Calculated results with some random noise added

approximate hybrid DFT (HSE06) gives the (N$_{O}$–Ga$_{Al}$) defect complex in α-aluminum(III) oxide (R-3c, No. 167) a donor level (+1/0) above E$_{v}$ of 1.17 eV.

approximate hybrid DFT (HSE06) predicts that the (Nb$_{Hf}$–Al$_{Hf}$) defect complex in baddeleyite-type hafnium(IV) oxide has an acceptor level (0/−1) above E$_{v}$ of 3.71 eV.

approximate hybrid DFT (HSE06) predicts that the (Cl$_{C}$–Be$_{Si}$) defect complex in 4H-carborundum has a donor level (+1/0) above E$_{v}$ of 3.37 eV.

approximate hybrid DFT (HSE06) predicts that the (H$_{i}$–F$_{O}$) defect complex in hafnon (hafnium(IV) silicate) (remark: the host may rearrange around F_O–H_i(-2); some electrons of F_O–H_i(-4) may be the host's own) has a transition level (−2/−4) above E$_{v}$ of 6.62 eV.

approximate hybrid DFT (HSE06) predicts that Sr on Hf's site next to Y on Zr's site in HfZrO4 (Pc) (an ordered alloy) (remark: the host may rearrange around Sr_Hf–Y_Zr(+1); the host may rearrange around Sr_Hf–Y_Zr(0)) has a donor level (+1/0) above E$_{v}$ of 0.48 eV.

approximate hybrid DFT (HSE06) predicts that the (Zn$_{Al}$–Be$_{Al}$) defect complex in wurtzite aluminium nitride has a double acceptor level (−1/−2) above E$_{v}$ of 1.07 eV.

approximate hybrid DFT (HSE06) predicts that As on N's site next to P on N's site in wurtzite GaN (P63mc) has a donor level (+1/0) above E$_{v}$ of 0.73 eV.

approximate hybrid DFT (HSE06) gives the (Ta$_{Zr}$–Mg$_{Zr}$) defect complex in monoclinic zirconium(IV) oxide (remark: the host may rearrange around Mg_Zr–Ta_Zr(+1)) a transition level (+1/−1) above E$_{v}$ of 1.34 eV.